Output of a DFT surrogate for real and hypothetical materials (not calculations).

ML-r²SCAN run on YVFe2 in P4/mmm finished: resistivity at 300 K = 30.2 μΩ cm
ML-r²SCAN+rVV10 run on K8CuAs2P15 in Imm2 finished: mean electron effective mass = 1.44 electron masses